Estimates for ideal, clean interfaces

| formula | method | remark | work of separation (WoS) [J/m²] |
|---|---|---|---|
| Ca4Sb2O(001) deposited on Te(10-10) | ML-predicted r2SCAN+rVV10 | - | 0.6 |
| TaSb2(20-1) deposited on BaAg5(10-10) | ML-predicted r2SCAN+rVV10 | - | 1.7 |
| WSi2(001) deposited on TbNiSb(110) | ML-predicted r2SCAN+rVV10 | this method failed a lab check: work of separation | 2.5 |
| Pm-3n V3Sn(100) on Pca21 HfO2(100) | ML-predicted r2SCAN+rVV10 | this method failed a lab check: work of separation | 2.4 |
| Sc3InN(100) deposited on GdInO3(10-10) | ML-predicted r2SCAN+rVV10 | this method failed a lab check: work of separation | 3.3 |
| ScAl3(110) deposited on ZrB2(10-11) | ML-predicted r2SCAN+rVV10 | - | 2.8 |
| Ba5Ta4O15(0001) deposited on ilmenite-type CaSnO3(0001) | ML-predicted r2SCAN+rVV10 | - | 1.9 |
| W2C(010) deposited on TaSb2(001) | ML-predicted r2SCAN+rVV10 | - | 4.6 |